# Output of a DFT surrogate for real and hypothetical materials

* MgTiN2 [Pna21, no. 33]: ML-GGA-PBEsol static dielectric constant κ 14
* SiSnON2 [I4mm]: ML-r2SCAN meta-GGA static dielectric constant κ 9
* Li5MgNb4Os3O17 [Pm, no. 6]: ML-r2SCAN meta-GGA static dielectric constant κ 28
* Al4SiS8 [C2/m, no. 12]: ML-r2SCAN meta-GGA static dielectric constant κ 12
* WO2Hg2·H2O [Pmn21, no. 31]: ML-r²SCAN and r²SCAN+rVV10 static dielectric constant κ 13
* NaAgC2 [P4/mmm, no. 123]: ML-r²SCAN+U and PBEsol+U static dielectric constant κ 8
* NaSbS2 [P21/c, no. 14]: ML-r2SCAN meta-GGA static dielectric constant κ 20
* Ho(OH)2Br [P21/m, no. 11]: ML-r²SCANh static dielectric constant κ 9
* Zn4MnS5 [I-4, no. 82]: ML-r²SCAN+rVV10 and PBEsol+U static dielectric constant κ 9
* ordered KAl0.5Ga0.5Se2 [I422, no. 97]: ML-r²SCAN+rVV10 static dielectric constant κ 8
* Nb11Tc7O52 [P3]: ML-r²SCANh static dielectric constant κ 23
* Y2CuF8 [C2/m, no. 12]: ML-r²SCAN+U and HSE06 static dielectric constant κ 8